Surrogate-model predictions

Fm-3m Pb(111)/Fm-3m LaMg₃(111) junction by ML-estimated r2SCAN+rVV10 → work of interfacial separation 1.8 J/m^2
F-43m BAs(110)/Pna2₁ MgSiN₂(100) junction by ML-estimated r2SCAN+rVV10 → work of interfacial separation 2.12 J/m^2
P4/mmm TiAl(001)/P-3m1 SrMg₂As₂(10-11) junction by ML-estimated r2SCAN+rVV10 (remark: this method failed a lab check: work of separation) → work of interfacial separation 1.58 J/m^2
P-6m2 NbN(10-12) on C2/m BaBiO3(111) by ML-estimated r2SCAN+rVV10 (remark: this method failed a lab check: work of separation) → work of interfacial separation 4.18 J/m^2
Pm-3m VIr₃(110)/P-3m1 Tm₂O₂S(0001) junction by ML-estimated r2SCAN+rVV10 (remark: this method failed a lab check: work of separation) → work of interfacial separation 2.21 J/m^2
P6₃/mmc MnSb(10-10)/P4mm PbTiO₃(100) junction by ML-estimated r2SCAN+rVV10 (remark: this method failed a lab check: work of separation) → work of interfacial separation 0.54 J/m^2
Cmcm Pd₃S(110)/P6₃/mcm Hf₅Ge₃(10-10) junction by ML-estimated r2SCAN+rVV10 → work of interfacial separation 4.25 J/m^2
C2 Ni₅Ge₃(100)/Fm-3m Cu(110) junction by ML-estimated r2SCAN+rVV10 → work of interfacial separation 3.27 J/m^2